Surrogate-model predictions

V5Si3(100) [I4/mcm] grown on BaHBr(001) [P4/nmm]
functional: ML-r2SCAN+rVV10
remark: this method failed a lab check: work of separation
ideal work of separation (W_sep): 0.97 J/m2

R-3m HgIn(01-12) on I4/mcm TiSb2(112)
functional: ML-r2SCAN+rVV10
ideal work of separation (W_sep): 1.17 J/m2

HfO2(001) [Pbca] grown on KI(100) [Fm-3m]
functional: ML-r2SCAN+rVV10
ideal work of separation (W_sep): 0.46 J/m2

Sc(0001)–BN(110) (zinc blende type) interface
functional: ML-r2SCAN+rVV10
remark: this method failed its lab check
separation work: 2.6 J/m2

Re(10-10) [P63/mmc] grown on YIr2(111) [Fd-3m]
functional: ML-r2SCAN+rVV10
ideal work of separation (W_sep): 4.67 J/m2

Pnma IrGe(001) on I-42d MgGeP2(100)
functional: ML-r2SCAN+rVV10
remark: this method failed a lab check: work of separation
ideal work of separation (W_sep): 1.97 J/m2

Co2Si(001) [Pnma] grown on InSbS3(001) [Pnma]
functional: ML-r2SCAN+rVV10
remark: this method failed a lab check: work of separation
ideal work of separation (W_sep): 1.6 J/m2

Hf2S(0001) [P63/mmc] grown on Ba4Ta2O9(0001) [P63/m]
functional: ML-r2SCAN+rVV10
remark: this method failed a lab check: work of separation
ideal work of separation (W_sep): 0.62 J/m2

BaSnO3(110) [Pm-3m] grown on BiInO3(100) [Pna21]
functional: ML-r2SCAN+rVV10
ideal work of separation (W_sep): 2.63 J/m2

I4/mcm Hf2Ge(101) on R-3m Th3N4(0001)
functional: ML-r2SCAN+rVV10
remark: this method failed a lab check: work of separation
ideal work of separation (W_sep): 2.23 J/m2

BaTiO3(11-20) [R3m] grown on CuBr(110) [F-43m]
functional: ML-r2SCAN+rVV10
ideal work of separation (W_sep): 0.8 J/m2

LaCuOS(101) [P4/nmm] grown on BaCu2S2(001) [Pnma]
functional: ML-r2SCAN+rVV10
ideal work of separation (W_sep): 1.53 J/m2